compound  method  mass density (ρ) [g/cc]
non-crystalline Te0.68S0.18Ge0.09Se0.05  an ML model of a learned potential  5.05
amorphous Si81Y16Sr3 oxynitride with 36% N  an ML model of a learned potential  3.13
amorphous Ge66Se34  an ML model of a learned potential  4.74
non-crystalline Si0.87Sr0.13O1.87  an ML model of a learned potential  2.50
amorphous La47Si37Al9Sr7 oxide  an ML model of a learned potential  4.65
non-crystalline La0.42Sr0.32Si0.26O1.47  an ML model of a learned potential  4.87
amorphous Ge58Ti42 oxide  an ML model of a learned potential  3.61
non-crystalline S0.34Te0.32Ge0.2As0.14  an ML model of a learned potential  4.09